| formula | space group | functional | imaginary dielectric function ε2 (interband only) at 2 eV |
|---|---|---|---|
| Zr4RhCu | Fmm2 | ML-DFT (r2SCAN) | 22 |
| tetragonal Zn7NiY2 | #115 | ML-DFT (r2SCAN) | 9 |
| Sn3Cr | R-3m | ML-DFT (r2SCAN) | 26 |
| NaAgBi | P4/nmm | ML-r²SCAN+rVV10 | 3.7 |
| orthorhombic In6YCa5 | #71 | ML-DFT (r2SCAN) | 18 |
| monoclinic Ba3ScP6Os6Au3 | #6 | ML-DFT (r2SCAN) | 14 |
| cubic MoHf3 | #225 | ML-DFT (r2SCAN) | 11 |
| hexagonal Bi8Zn4Mg3Y3 | #187 | ML-DFT (r2SCAN) | 23 |
| orthorhombic Fe2SiPd3 | #65 | ML-DFT (r2SCAN) | 19 |
| hexagonal Sn3RhNi2La3 | #189 | ML-DFT (r2SCAN) | 22 |
| hexagonal Zn6Sc2Ca | #191 | ML-DFT (r2SCAN) | 11 |
| tetragonal Sn2MgCa | #129 | ML-r²SCAN+rVV10 | 15 |